ML estimates for real and hypothetical materials

TiWO5 (titanium tungsten oxide) [No. 15]; ML-r²SCAN+U (remark: without LO-TO splitting); top optical phonon 989 cm-1
Tb5Hf3Si8 (terbium hafnium silicide) [No. 139]; ML-r2SCAN (remark: without LO-TO splitting); top optical phonon 403 cm-1
Be2Cd6SnTe10 (beryllium cadmium tin telluride) [No. 14]; ML-r²SCAN+rVV10 (remark: without LO-TO splitting); top optical phonon 505 cm-1
KMn(CO3)2 [No. 2]; ML-r²SCAN+U (remark: without LO-TO splitting); top optical phonon 1505 cm-1
Cs2HgSiSe4 [P-4m2]; ML-r²SCANh (remark: without LO-TO splitting); top optical phonon 434 cm-1
GeBi4Te2O14 [No. 60]; ML-r2SCAN (remark: without LO-TO splitting); top optical phonon 807 cm-1
V(NH3)O2F [Pc]; ML-r2SCAN (remark: without LO-TO splitting); top optical phonon 3410 cm-1
Ba2CdSnSe4 (barium cadmium tin selenide) [No. 12]; ML-r²SCAN+rVV10 (remark: without LO-TO splitting); top optical phonon 171 cm-1
Ba2MgV2O8 (barium magnesium vanadium oxide) [No. 14]; ML-r2SCAN (remark: without LO-TO splitting); top optical phonon 929 cm-1
Ti2CdN (titanium cadmium nitride) [No. 164]; ML-r2SCAN (remark: without LO-TO splitting); top optical phonon 577 cm-1
Cs2NaCrF6 [Fm-3m]; ML-r²SCAN+U (remark: without LO-TO splitting); top optical phonon 525 cm-1
Y2ZrSe5 (yttrium zirconium selenide) [No. 62]; ML-r2SCAN (remark: without LO-TO splitting); top optical phonon 245 cm-1
MgSbO3 [No. 161]; ML-r²SCAN+U (remark: without LO-TO splitting); top optical phonon 672 cm-1
BaCd(O2)2 [I41/a]; ML-r²SCANh (remark: without LO-TO splitting); top optical phonon 875 cm-1
intermetallic CsRbYb2Bi2 [No. 99]; ML-r²SCAN+rVV10 (remark: without LO-TO splitting); top optical phonon 136 cm-1
CaNbF7 [P21/m]; ML-r2SCAN (remark: without LO-TO splitting); top optical phonon 674 cm-1
InGaHgSb2P2 [No. 143]; ML-HSEsol (remark: without LO-TO splitting); top optical phonon 350 cm-1
K5ScO4 (potassium scandium oxide) [No. 59]; ML-r²SCANh (remark: without LO-TO splitting); top optical phonon 601 cm-1
CdF2·H2O [No. 5]; ML-r²SCAN+rVV10 (remark: without LO-TO splitting); top optical phonon 3475 cm-1
Sr3WO6 [P21/c]; ML-r2SCAN (remark: without LO-TO splitting); top optical phonon 792 cm-1
Ge8B4CuN4NiO4 [No. 131]; ML-r²SCAN+rVV10 (remark: without LO-TO splitting); top optical phonon 1379 cm-1
Al4B6Se15 [No. 146]; ML-r²SCAN0 (remark: without LO-TO splitting); top optical phonon 783 cm-1
Sc13Co6Si10B2 [No. 55]; ML-r2SCAN (remark: without LO-TO splitting); top optical phonon 612 cm-1
Te2Ge3O8 [No. 12]; ML-r2SCAN (remark: without LO-TO splitting); top optical phonon 761 cm-1